# Neural-network predictions for materials that may not exist

[ML-r²SCAN] AmK3Sb2O6 (P-3m1): G-modulus = 24 GPa
[ML-r²SCAN] MgCa2Se3 (Immm): conduction-band effective mass = 0.4 m₀
[ML-r²SCAN] amorphous Al69Y31 oxide (remark: a learned potential made the glass): static dielectric constant = 12
[ML-r²SCAN] BaCo on amorphous HfO2 with 4.5 O/nm² between them (remark: a learned potential made the glass; this method failed a lab check): effective work function of the metal on the dielectric = 3.3 eV
[ML-r2SCAN with hybrid band edges] a-Y0.9Ga0.1O1.5 in contact with GaN (remark: a learned potential made the glass; this method failed a lab check): ΔEc (Y0.9Ga0.1O1.5 relative to GaN) = 1.3 eV
[ML-RPBE] La6Pd16In7 (Fm-3m), (110) surface: H adsorption energy (RPBE) = -0.6 eV
[ML-r2SCAN+U] Cu2CaK4O4 (P41212), for T = 300 K: lattice contribution to thermal conductivity in the isotopically pure limit = 1.3 W/(m K)
[ML-r²SCAN] In8Zr25Ge12C8 (Cmce): electrical resistivity at 300 K = 90 μΩ cm
[ML-r2SCAN+rVV10] orthorhombic Ag5SbS4(010) covered by hexagonal La(0001) (remark: this method failed a lab check): work of separation W_sep = 2.8 J/m²
[ML-r²SCAN] InCN2F (Cmmm): mh = 1.0 m₀
[ML-r²SCAN] AlMn3LaN4 (P21/c), temperature: 300: r2SCAN-BTE orientationally averaged lattice thermal conductivity at 300 K in the isotopically pure limit = 4 W/(m K)
[ML-r2SCAN+rVV10] zirconium(IV) telluride (P-3m1), neutral missing tellurium atom, Te-rich: energy of formation = 2.9 eV